Properties predicted by machine learning for real and hypothetical materials

| crystal | space group | system | method | remark | result |
|---|---|---|---|---|---|
| K2Ag2TiS4 | P42/mcm | - | ML-r2SCAN + spin-orbit coupling | - | CB spin splitting 0.0 meV |
| CuBe2GaS4 | I-4 | T = 300 K | ML-r2SCAN | - | ρc_v 2.08 MJ/(m³ K) |
| Zr2Rh4Al3Sn | P-4m2 | - | ML-r2SCAN | - | worst-axis resistivity scaling figure of merit ρ_0 × λ 21.3 ×10⁻¹⁶ Ω m² |
| In2GaAs | P4/mmm | - | ML-r2SCAN+rVV10 | - | 450 nm reflectance 78.5 % |
| BaSr3Ca2Sn2Te8 | P-1 | - | ML-r2SCAN+rVV10 shifted to the HSE06 gap | - | long-wavelength refractive index 2.80 |
| TlBa2Ga3Te2Se6 | P2/m | at 300 K | ML-r2SCAN | - | 4ph percentage of the scattering rate of heat-carrying modes 18.2 |
| BaSrInO3Cl | P4/nmm | - | ML-r2SCAN + spin-orbit coupling | - | CB spin splitting 0.0 meV |
| Cd2ZnTe3 | Cc | - | ML-r2SCAN+rVV10 and r2SCAN | - | strongest IR peak position 157 cm-1 |
| Hf14Zr10.5Al10.5O64.9 glass | - | - | ML-r2SCAN+rVV10 | a learned potential made the glass | mean bond length 2.046 Å |
| ZnAu2SnTe4 | I-42m | - | ML-r2SCAN+rVV10 | - | largest principal value of ω_p 1.03 eV |
| TaMoCN | Cm | - | ML-r2SCAN | - | unscreened Drude plasma frequency ħω_p 1.81 eV |
| sodium hexafluoroniobate | C2/m | - | ML-r2SCAN and HSE06 | - | ionic part of the relative permittivity 2.94 |